All values below are estimates from a machine-learned model of what the named method would give, not calculations or measurements. Some random noise has been added.

Applied to the Ti (0001)/WC-terminated W2C (110) boundary decorated with 8.8e14 oxygen atoms per square centimetre (remark: this method has passed no lab check, and failed one on pairs that react), ML-predicted r2SCAN+rVV10 gives the relaxed separation work (lower of the values for leaving the impurity on the film or on the substrate) as 3.7 J/m^2.
Density functional theory with ML-predicted r2SCAN+rVV10 puts the relaxed film-substrate work of separation for LiNbO3 (11-20) covered first with fluorine at 0.83 monolayer coverage and then with Pt (111) (remark: this method failed a lab check: a work of adhesion's change between two substrates) at about 1.6 J/m^2.
For Sb (0001) on La2O3 (0001) with a sheet density of 1.2e15 fluorine atoms per cm² between them (remark: not checked against measurements), we find the ML-predicted r2SCAN relaxed separation energy per unit area to be 0.4 J/m^2.
ML-predicted r2SCAN | an interface between Sc (hcp) and Ge (110) containing the B_Ge substitutional defect (remark: an idealized interface) | bulk-to-interface transfer energy (dopant energy at the best interface site minus that in the semiconductor) | -0.49 eV
Note on an interstitial niobium atom trapped by a vacant site bordered by three P in substitutional positions in diamond cubic silicon: interstitial trapping energy (energy before capture minus energy after, neutral charge states throughout) with ML-predicted HSE06 is 2.1 eV.
The ML-predicted HSE06 number for the binding energy for neutral defects (positive = bound) of Sb on Hf's site next to interstitial Zn in HfZrO4 (Pc, an ordered alloy) is 1.1 eV.
We report the ML-predicted r2SCAN segregation energy (final minus initial energy as the dopant leaves the semiconductor interior for the best interface site) for a single hafnium interstitial located at the Si (001)/Bi boundary (remark: an idealized interface) as -0.98 eV.
